Source of all values: a machine-learned model estimating the named method's output, not calculations or measurements. Some random noise has been added.

According to ML-estimated hybrid DFT (HSE06), the complex binding energy for neutral pair from neutral constituents (energy cost of separating the pair) for a scandium–fluorine defect pair (Sc_i–F_N) in cubic BN (F-43m, no. 216) equals 2.8 eV.
The table lists the ML-estimated hybrid DFT (HSE06) pair binding energy (neutral defects, positive if bound) for Hf on Mg's site next to Ni on Mg's site in MgO (Fm-3m) as 2.4 eV.
ML-estimated hybrid DFT (HSE06) predicts the binding energy (neutral defects, energy cost of separating the pair) for the carbon-titanium pair (Cᵢ–Ti(Si)) in 4H-carborundum to be about 0.9 eV.
Entry for a phosphorus-for-boron substitution complexed with iron in an interstitial position in cubic BN (F-43m): ML-estimated hybrid DFT (HSE06) pairing energy (neutral defects, isolated defects minus complex) = 0.7 eV.
ML-estimated hybrid DFT (HSE06) puts the complex binding energy for neutral defects (positive means attraction) for the V_Sc-W_Sc complex in cubic Sc₂O₃ at 3.8 eV.
